Np2Pt2In [P4/mbm] was studied in ML-r²SCAN, where its rms Fermi velocity ⟨v_F²⟩^(1/2) equals 2.69 ×10⁵ m/s. Zr2GaAsPo2 [P-4m2] was studied in ML-r2SCAN+rVV10, where its rms Fermi velocity ⟨v_F²⟩^(1/2) equals 5.63 ×10⁵ m/s. Within ML-r²SCAN, La2ScAlPt2Rh2 [Cm] is found to have an rms Fermi velocity ⟨v_F²⟩^(1/2) of 4.44 ×10⁵ m/s. Pa3Co5SnGe5 [I-43m] was studied in ML-r²SCAN, where its rms Fermi velocity ⟨v_F²⟩^(1/2) equals 1.56 ×10⁵ m/s. Within ML-r²SCAN, LaScZn2Sn2 [P6_3/mmc] is found to have an rms Fermi velocity ⟨v_F²⟩^(1/2) of 4.33 ×10⁵ m/s. Sr2Ca2Mn3GaO9 [Ima2] was studied in ML-r²SCAN, where its rms Fermi velocity ⟨v_F²⟩^(1/2) equals 3.90 ×10⁵ m/s. Within ML-r²SCAN, Sr5Al5Bi [P-6m2] is found to have an rms Fermi velocity ⟨v_F²⟩^(1/2) of 3.09 ×10⁵ m/s. Within ML-r²SCAN, Sc2Ga4FeAg3 [C2/m] is found to have an rms Fermi velocity ⟨v_F²⟩^(1/2) of 3.34 ×10⁵ m/s. AlZr3Ba4 [I4/mmm] was studied in ML-r²SCAN, where its rms Fermi velocity ⟨v_F²⟩^(1/2) equals 2.57 ×10⁵ m/s. Rh2Ir3Ce [R-3m] was studied in ML-r²SCAN, where its rms Fermi velocity ⟨v_F²⟩^(1/2) equals 2.93 ×10⁵ m/s. Hf4ON [C2/c] was studied in ML-r²SCAN, where its rms Fermi velocity ⟨v_F²⟩^(1/2) equals 3.14 ×10⁵ m/s. Sc2Fe2V2B [C2/m] was studied in ML-r²SCAN, where its rms Fermi velocity ⟨v_F²⟩^(1/2) equals 2.34 ×10⁵ m/s. Within ML-r2SCAN+rVV10, BaEuNi2Sb2 [P-3m1] is found to have an rms Fermi velocity ⟨v_F²⟩^(1/2) of 3.28 ×10⁵ m/s. Within ML-r2SCAN+rVV10, YTeBi2 [P4/nmm] is found to have an rms Fermi velocity ⟨v_F²⟩^(1/2) of 10.3 ×10⁵ m/s. Sr12Cu6In [Im-3] was studied in ML-r²SCAN, where its rms Fermi velocity ⟨v_F²⟩^(1/2) equals 2.44 ×10⁵ m/s. Within ML-r²SCAN, Ru2Zn2Ga3 [C2/m] is found to have an rms Fermi velocity ⟨v_F²⟩^(1/2) of 4.76 ×10⁵ m/s. Ni6CuAs [P-4] was studied in ML-r²SCAN, where its rms Fermi velocity ⟨v_F²⟩^(1/2) equals 2.20 ×10⁵ m/s. Within ML-r²SCAN, Sr2SbGe8 [P4/mmm] is found to have an rms Fermi velocity ⟨v_F²⟩^(1/2) of 7.24 ×10⁵ m/s. Within ML-r²SCAN, La8Tm8As9PSe6 [R-3m] is found to have an rms Fermi velocity ⟨v_F²⟩^(1/2) of 7.01 ×10⁵ m/s. Within ML-r²SCAN, Sc5Rh4Ag [P4/mmm] is found to have an rms Fermi velocity ⟨v_F²⟩^(1/2) of 5.55 ×10⁵ m/s. La2MgScZn3Ga9 [P-4m2] was studied in ML-r²SCAN, where its rms Fermi velocity ⟨v_F²⟩^(1/2) equals 6.12 ×10⁵ m/s. CaCuAl [P4/nmm] was studied in ML-r2SCAN+rVV10, where its rms Fermi velocity ⟨v_F²⟩^(1/2) equals 6.68 ×10⁵ m/s. Nb2RhB2 [P4/mnc] was studied in ML-r²SCAN, where its rms Fermi velocity ⟨v_F²⟩^(1/2) equals 2.98 ×10⁵ m/s. Within ML-r²SCAN, Pt2In3 [P4/m] is found to have an rms Fermi velocity ⟨v_F²⟩^(1/2) of 9.0 ×10⁵ m/s.